Surrogate-model predictions

tetragonal MgF$_2$(110) on top of orthorhombic Sr$_2$PdO$_3$(001) by ML-r2SCAN+rVV10 -> work of separation 0.5 J/m²
P41212 SiO2(001) on Pnnm OsSb2(101) by ML-r2SCAN+rVV10 -> work of separation 1.75 J/m²
cubic LaMg$_2$(110) on top of cubic ErAs(100) by ML-r2SCAN+rVV10 -> work of separation 1.54 J/m²
rhombohedral Bi$_2$Te$_2$S(0001) on top of orthorhombic TlI(001) by ML-r2SCAN+rVV10 -> work of separation 0.26 J/m²
Pnma Nb2C(011) on Fd-3m ZnRh2O4(111) by ML-r2SCAN+rVV10 (remark: this method failed a lab check: work of separation) -> work of separation 3.54 J/m²
Pm-3m TiTc(100) on P63/mmc Hf2S(0001) by ML-r2SCAN+rVV10 -> work of separation 5.57 J/m²
cubic LaNi$_2$(100) on top of cubic Bi$_2$Ru$_2$O$_7$(111) by ML-r2SCAN+rVV10 -> work of separation 3.54 J/m²
cubic Au(110) on top of rhombohedral BaGeF$_6$(01$\bar{1}$2) by ML-r2SCAN+rVV10 (remark: this method failed a lab check: work of separation) -> work of separation 0.49 J/m²
cubic TbMg(110) on top of hexagonal Ru(0001) by ML-r2SCAN+rVV10 -> work of separation 3.69 J/m²
orthorhombic KAuO$_2$(010) on top of cubic CsCl(100) by ML-r2SCAN+rVV10 -> work of separation 0.38 J/m²
tetragonal RbN$_3$(101) on top of tetragonal LuVO$_4$(110) by ML-r2SCAN+rVV10 -> work of separation 0.61 J/m²
orthorhombic Co$_2$Si(100) on top of orthorhombic Ca$_2$Ge(100) by ML-r2SCAN+rVV10 (remark: this method failed a lab check: work of separation) -> work of separation 2.2 J/m²
Fm-3m TaC(100) on I4/mmm Bi2O2Se(101) by ML-r2SCAN+rVV10 (remark: this method failed a lab check: work of separation) -> work of separation 1.02 J/m²
tetragonal NdSF(001) on top of monoclinic Sb$_2$AsS$_2$(20$\bar{1}$) by ML-r2SCAN+rVV10 -> work of separation 0.41 J/m²
CuAu(101) on Nb$_2$C(01$\bar{1}$2) by ML-r2SCAN+rVV10 (remark: this method has passed no lab check, and failed one on pairs that react) -> work of separation 3.07 J/m²
P-3m1 TiSe2(0001) on P63/mmc LiO(10-12) by ML-r2SCAN+rVV10 (remark: this method failed a lab check: work of separation) -> work of separation 0.49 J/m²
cubic Al(111) on top of cubic ThSe(100) by ML-r2SCAN+rVV10 -> work of separation 1.43 J/m²
rhombohedral B$_{13}$C$_2$(01$\bar{1}$2) on top of cubic FeCo(110) by ML-r2SCAN+rVV10 -> work of separation 4 J/m²
cubic PbTiO$_3$(100) on top of tetragonal Cu$_2$CdGeTe$_4$(001) by ML-r2SCAN+rVV10 -> work of separation 0.66 J/m²
cubic CuAu$_3$(111) on top of trigonal GaPO$_4$(0001) by ML-r2SCAN+rVV10 (remark: this method failed a lab check: work of separation) -> work of separation 1.26 J/m²
hexagonal YCo$_5$(0001) on top of tetragonal Ta$_3$B$_2$(110) by ML-r2SCAN+rVV10 -> work of separation 4.77 J/m²
tetragonal Ir$_3$Si(101) on top of orthorhombic MoO$_3$(100) by ML-r2SCAN+rVV10 (remark: this method failed a lab check: work of separation) -> work of separation 1.12 J/m²
trigonal BaZnO$_2$(01$\bar{1}$2) on top of SiC(100) (F$\bar{4}$3m) by ML-r2SCAN+rVV10 -> work of separation 3.53 J/m²
cubic NiAl(110) on top of orthorhombic Ag$_2$BaSnS$_4$(001) by ML-r2SCAN+rVV10 (remark: this method failed a lab check: work of separation) -> work of separation 1.07 J/m²